* Tl4GeO4 (space group P-1): ML-r2SCAN formation energy -1.13 eV/atom
* orthorhombic GaMgF<sub>5</sub> (space group C222<sub>1</sub>, No. 20), Mg-site Pt: ML-HSE06 (remark: further charges may be stable) transition level above valence band (0/-1) 7.19 eV
* orthorhombic GaSc<sub>3</sub>O<sub>6</sub> (space group Cmc2<sub>1</sub>, No. 36), (110) facet: an ML model of the study of adsorption in HSE06 (starting from r2SCAN's structures) adsorption energy of H by HSE06 1.12 eV
* amorphous Al<sub>0.8</sub>Dy<sub>0.2</sub>O<sub>1.5</sub>/4H-SiC gate stack: ML-r2SCAN with hybrid band edges (remark: a learned potential made the glass; this method failed a lab check; 4f levels left out) electron barrier 0.90 eV
* Ni(111)/CdF<sub>2</sub>(111) (fluorite structure) interface: ML-r2SCAN+rVV10 with HSE06 band edges electron barrier 0.55 eV
* glassy AlLaO<sub>x</sub>N<sub>y</sub> (Al:La = 57:43, O:N = 20:80): ML-r2SCAN+rVV10 (remark: a learned potential made the glass) Young's modulus 115 GPa
* HgZn3Te4 (space group P-43m), Te vacancy: ML-r2SCAN with HSE06 band edges (remark: further charges may be stable) transition level above valence band (0/-1) 1.19 eV
* trigonal Sn<sub>5</sub>Hf<sub>10</sub>Rb<sub>12</sub>O<sub>36</sub> (space group P3m1, No. 156): ML-r2SCAN shear modulus 75 GPa